Estimated by a model fitted to DFT

Compound; Case; Method; Remark; Ε(0/-1) − E_V [eV]
monoclinic HfO2; Cu_Hf-Co_i pair; ML-predicted HSE06; shallow levels aren't counted; 2.79